# A fitted model's guesses for known or invented materials (not calculations)

With ML-r2SCAN meta-GGA, we obtain for Al16O23 (P1, #1) a static permittivity of 10.